# Surrogate-model predictions for materials that may not exist (not first-principles results)

ML-r2SCAN meta-GGA run on amorphous SiO2/HfO2 with an oxide layer of 75% Y and 25% Ge (remark: a learned potential made the glass; this method failed a lab check; the HfO2 is largely crystalline) finished: threshold-voltage change (ΔV_TH) = -0.306 V
ML-r2SCAN meta-GGA run on a-SiO₂/a-HfO₂ heterostructure with a ternary oxide interlayer of 75 cation% Th and 25 cation% Pr (remark: a learned potential made the glass; this method failed a lab check; the HfO2 is largely crystalline) finished: threshold-voltage change (ΔV_TH) = -0.441 V
ML-r2SCAN meta-GGA run on amorphous SiO2/HfO2 with an oxide layer of 75% Nb and 25% Ta (remark: a learned potential made the glass; this method failed a lab check; the HfO2 is largely crystalline) finished: threshold-voltage change (ΔV_TH) = -0.232 V
ML-r2SCAN meta-GGA run on amorphous SiO₂/HfO₂ with a mixed-oxide dipole layer (50% Bi, 50% Ta, 3.6×10¹⁴ cations/cm²) (remark: a learned potential made the glass; this method failed a lab check; the HfO2 is largely crystalline) finished: threshold-voltage change (ΔV_TH) = -0.465 V
ML-r2SCAN meta-GGA run on a-SiO₂/a-HfO₂ heterostructure with a ternary oxide interlayer of 50 cation% Al and 50 cation% Rb (remark: a learned potential made the glass; this method failed a lab check; the HfO2 is largely crystalline) finished: threshold-voltage change (ΔV_TH) = -1.023 V
ML-r2SCAN meta-GGA run on a-SiO₂/a-HfO₂ heterostructure with a ternary oxide interlayer of 50 cation% Rb and 50 cation% Nb (remark: a learned potential made the glass; this method failed a lab check; the HfO2 is largely crystalline) finished: threshold-voltage change (ΔV_TH) = -1.219 V
ML-r2SCAN meta-GGA run on a-SiO₂/a-HfO₂ heterostructure with a ternary oxide interlayer of 50 cation% Ca and 50 cation% Lu (remark: a learned potential made the glass; this method failed a lab check; the HfO2 is largely crystalline) finished: threshold-voltage change (ΔV_TH) = -0.593 V
ML-r2SCAN meta-GGA run on amorphous SiO2/HfO2 with an oxide layer of 75% Dy and 25% Bi (remark: a learned potential made the glass; this method failed a lab check; the HfO2 is largely crystalline) finished: threshold-voltage change (ΔV_TH) = -0.522 V
ML-r2SCAN meta-GGA run on a-SiO₂/a-HfO₂ heterostructure with a ternary oxide interlayer of 50 cation% Ge and 50 cation% Sm (remark: a learned potential made the glass; this method failed a lab check; the HfO2 is largely crystalline) finished: threshold-voltage change (ΔV_TH) = -0.263 V
ML-r2SCAN meta-GGA run on amorphous SiO₂/HfO₂ with a dipole layer of In oxide (10.9×10¹⁴ cations/cm²) (remark: a learned potential made the glass; this method failed a lab check; the HfO2 is largely crystalline) finished: threshold-voltage change (ΔV_TH) = -0.168 V
ML-r2SCAN meta-GGA run on amorphous SiO2/HfO2 with an oxide layer of 50% Li and 50% Zr (remark: a learned potential made the glass; this method failed a lab check; the HfO2 is largely crystalline) finished: threshold-voltage change (ΔV_TH) = -0.561 V
ML-r2SCAN meta-GGA run on a-SiO₂/a-HfO₂ heterostructure with a ternary oxide interlayer of 75 cation% Pm and 25 cation% Sr (remark: a learned potential made the glass; this method failed a lab check; the HfO2 is largely crystalline) finished: threshold-voltage change (ΔV_TH) = -0.748 V
ML-r2SCAN meta-GGA run on amorphous SiO2/HfO2 with an oxide layer of 50% Ba and 50% In, at 3.6×10¹⁴ cations/cm² (remark: a learned potential made the glass; this method failed a lab check; the HfO2 is largely crystalline) finished: threshold-voltage change (ΔV_TH) = -0.909 V
ML-r2SCAN meta-GGA run on a-SiO₂/a-HfO₂ heterostructure with a ternary oxide interlayer of 75 cation% B and 25 cation% Yb (remark: a learned potential made the glass; this method failed a lab check; the HfO2 is largely crystalline) finished: threshold-voltage change (ΔV_TH) = -0.160 V
ML-r2SCAN meta-GGA run on amorphous SiO2/HfO2 with an oxide layer of 75% Pr and 25% Pb (remark: a learned potential made the glass; this method failed a lab check; the HfO2 is largely crystalline) finished: threshold-voltage change (ΔV_TH) = -0.717 V
ML-r2SCAN meta-GGA run on amorphous SiO2/HfO2 with an oxide layer of 50% Ag and 50% Pm (remark: a learned potential made the glass; this method failed a lab check; the HfO2 is largely crystalline) finished: threshold-voltage change (ΔV_TH) = -0.860 V
ML-r2SCAN meta-GGA run on amorphous SiO2/HfO2 with an oxide layer of 75% Be and 25% Sm (remark: a learned potential made the glass; this method failed a lab check; the HfO2 is largely crystalline) finished: threshold-voltage change (ΔV_TH) = -0.114 V
ML-r2SCAN meta-GGA run on amorphous SiO2/HfO2 with an oxide layer of 75% Rb and 25% U (remark: a learned potential made the glass; this method failed a lab check; the HfO2 is largely crystalline) finished: threshold-voltage change (ΔV_TH) = -1.337 V
ML-r2SCAN meta-GGA run on a-SiO₂/a-HfO₂ heterostructure with a ternary oxide interlayer of 50 cation% Hg and 50 cation% Zr (remark: a learned potential made the glass; this method failed a lab check; the HfO2 is largely crystalline) finished: threshold-voltage change (ΔV_TH) = -0.564 V
ML-r2SCAN meta-GGA run on a-SiO₂/a-HfO₂ heterostructure with a ternary oxide interlayer of 75 cation% Po and 25 cation% Dy (remark: a learned potential made the glass; this method failed a lab check; the HfO2 is largely crystalline) finished: threshold-voltage change (ΔV_TH) = -0.785 V
ML-r2SCAN meta-GGA run on amorphous SiO2/HfO2 with an oxide layer of 75% Ba and 25% Ge (remark: a learned potential made the glass; this method failed a lab check; the HfO2 is largely crystalline) finished: threshold-voltage change (ΔV_TH) = -1.127 V
ML-r2SCAN meta-GGA run on a-SiO₂/a-HfO₂ heterostructure with a ternary oxide interlayer of 50 cation% Ca and 50 cation% V (remark: a learned potential made the glass; this method failed a lab check; the HfO2 is largely crystalline) finished: threshold-voltage change (ΔV_TH) = -0.462 V
ML-r2SCAN meta-GGA run on amorphous SiO2/HfO2 with an oxide layer of 75% Ta and 25% Cs (remark: a learned potential made the glass; this method failed a lab check; the HfO2 is largely crystalline) finished: threshold-voltage change (ΔV_TH) = -0.804 V
ML-r2SCAN meta-GGA run on amorphous SiO2/HfO2 with an oxide layer of 75% Lu and 25% Gd (remark: a learned potential made the glass; this method failed a lab check; the HfO2 is largely crystalline) finished: threshold-voltage change (ΔV_TH) = -0.292 V